These calculated values have been blurred a little, so none is exact.

Result for Si₀.₅Ge₀.₅ on Ge(001) with a substitutional P impurity (Ge or Si site) at the interface (impurity sheet density 1.55×10¹⁴ cm⁻²) (remark: the alloy is an ordered stand-in), approximate r2SCAN level, interface segregation energy with respect to a bulk-like site in Si₀.₅Ge₀.₅: about 0.12 eV.
Property: binding energy (energy released on pairing) for neutral defects; system: the V_N–Al_Ga complex in wurtzite gallium nitride; approximate HSE06 value: about -0.50 eV.
The table lists the approximate PBE0 charge-state transition level (2-/0) referenced to the VBM for the Zr_Hf–Mg_Hf complex in ferroelectric orthorhombic hafnium oxide as 2.02 eV.
We consider the Si_Al–Ge_Al complex in alpha-alumina (R3̄c), for which the approximate r2SCAN binding energy (energy released on pairing) for (Ge_Al–Si_Al) (q = -2) formed from Ge_Al (q = -1) + Si_Al (q = -1) is about 1.01 eV.
The approximate PBE0 functional places the binding energy (energy released on pairing) for (N_O–Ta_Hf) (q = -1) formed from N_O (q = -1) + Ta_Hf (q = 0) for the Ta_Hf–N_O complex in HZO (HfZrO₄) (Pc, compositionally ordered alloy) at 0.3 eV.
When the F_O–Be_Ga complex in beta-gallium oxide is treated with approximate HSE06, the charge-state transition level (0/+) referenced to the VBM is 0.08 eV.
What does approximate HSE06 give for the charge-state transition level (3-/2-) under the CBM of the Mg_Si–Al_Si complex in 4H-silicon carbide (P6₃mc)? 1.3 eV.
Entry for the V_Si–B_Si complex in 4H-silicon carbide (P6₃mc) (remark: B_Si–v_Si can rearrange into a lower defect; v_Si can rearrange into a lower defect): approximate HSE06 binding energy (energy released on pairing) for (B_Si–V_Si) (q = -3) formed from B_Si (q = -1) + V_Si (q = -2) = about -0.4 eV.
Question: For Cm B₄C(010) grown on I4̄2d AgInTe₂(110), what is the CBO (B₄C − AgInTe₂) in approximate r²SCAN+rVV10 with HSE06 band edges? Answer: about 2.03 eV.
The charge-state transition level (3-/2-) referenced to the VBM for the V_Zn–N_Te complex in zinc telluride (ZnTe) (F4̄3m) (remark: N_Te–v_Zn can rearrange into a lower defect), according to approximate r2SCAN, is about 1.2 eV.
[approximate r²SCAN+rVV10 with HSE06 band edges] The Schottky barrier to the conduction band for Cmmm Nb5B6(010) on Pn-3m Cu2O(111) (remark: this method failed a lab check: a barrier's change between two metals on one substrate) is 0.93 eV.
For reference, the approximate r2SCAN strongest segregation energy for W alloyed with Be (T = 800 K) is -2.41 eV.
The predicted interface segregation energy with respect to a bulk-like site in Al₀.₂₅Ga₀.₇₅N for the Al₀.₂₅Ga₀.₇₅N/GaN(0001) heterojunction with an interfacial Sb_N defect (impurity sheet density 2.85×10¹⁴ cm⁻²), using approximate r2SCAN, is about -0.5 eV.
With approximate r2SCAN, the energy barrier for three-dimensional migration for diffusion of Nb-site Sn via Nb vacancies in bcc niobium is about 0.0 eV.
The approximate r²SCAN (Ansatz, grain ang: 15, mesh ang: 32, relaxed ang: 10) value of the E_seg per defect for the Co Σ19(331) GB with N_i at site 1 is -0.46 eV.
As for Si₀.₇₅Ge₀.₂₅ on (110) Si with Zn substitution for either Ge or Si at the interface (impurity sheet density 1.19×10¹⁴ cm⁻²) (remark: the alloy is an ordered stand-in), the energy of the substitutional solute in the first atomic layer on the Si side, relative to the primary interface site with approximate r2SCAN comes out at about 0.1 eV.
Entry for Ta on Zr's site next to interstitial H in monoclinic ZrO2 (P21/c): approximate HSE06 binding energy (energy released on pairing) for (Ta_Zr–Hᵢ) (q = -1) formed from Ta_Zr (q = 0) + Hᵢ (q = -1) = about 0.12 eV.
Going by approximate HSE06, the binding energy (energy released on pairing) for (B_Si–Fᵢ) (q = -2) formed from B_Si (q = -1) + Fᵢ (q = -1) for the Fᵢ–B_Si complex in low quartz (silica) (remark: B_Si–F_i(-2) is lower with its parts further apart; B_Si–F_i can rearrange into a lower defect; F_i can rearrange into a lower defect) should be about -1.35 eV.
